Surrogate-model predictions

Crystal & Space group & System & Method & Result \\
\hline
β-Si3N4 & - & nearest-neighbor pair of a Fe atom at an interstitial site and In in place of one Si atom & estimated HSE06 & binding energy (positive if they attract) (between neutral defects) 3.57 eV \\
bixbyite In2O3 & Ia-3 & first-neighbour pair formed by the W-on-In substitution and substitutional Li on the In site & ML-HSE06 & binding energy (positive if they attract) (Li_In(-1) + W_In(+3) → Li_In–W_In(+2)) 1.69 eV \\
diamond cubic Si & - & pair made of a vanadium interstitial defect and a vanadium interstitial defect & surrogate HSE06 & binding energy (positive if bound) for vanadium$_{i}^{+}$ + vanadium$_{i}^{+}$ -> (vanadium$_{i}$–vanadium$_{i}$)$^{2+}$ 0.7 eV \\
B4 ZnO & - & nearest-neighbor pair of Sc substituting for Zn and substitutional Cl on the O sublattice & surrogate HSE06 & binding energy for all-neutral constituents -0.75 eV \\
4H-SiC & - & Si on C's site next to Y on C's site & ML-predicted HSE06 & energy gain upon Si_C(0) + Y_C(+1) → Si_C–Y_C(+1) 0.81 eV \\
hexagonal GaN & - & Ga_i defect paired with the F_N substitutional defect at nearest-neighbour distance & ML-HSE06 & binding energy evaluated at the valence band's top -2.47 eV \\
2H-MoS₂ & P6₃/mmc, #194 & Si on the Mo site neighboring an interstitial vanadium atom & ML-predicted HSE06 & pair binding energy (energy cost of separating the pair) for (Si(Mo)–vanadiumᵢ)⁺ from Si(Mo)⁻ + vanadiumᵢ²⁺ 1.69 eV \\
monoclinic HfO2 & P21/c & Cd_Hf-Zr_Hf complex & estimated HSE06 & fixed-charge binding energy for Cd_Hf(0) + Zr_Hf(0) → Cd_Hf–Zr_Hf(0) 0.07 eV \\
α-Al2O3 & - & chlorine atom occupying an oxygen site next to a Na_i interstitial & estimated HSE06 & binding energy of the +2 complex -0.17 eV \\
β-Ga2O3 & C2/m & complex of substitutional Ca on the Ga sublattice and a V_Ga vacancy & surrogate HSE06 & binding energy (positive if they attract) (Ca_Ga(-1) + v_Ga(-2) → Ca_Ga–v_Ga(-3)) -0.2 eV \\
alpha-quartz SiO2 & P3221 & Be on Si's site next to Na on Si's site & surrogate HSE06 & E_B (neutral) 3.4 eV \\
wurtzite AlN & - & N on the Al sublattice and a single Mn atom replacing Al on neighbouring sites & ML-estimated HSE06 & binding energy (positive if they attract) (Fermi level at the valence band's top) -1.03 eV \\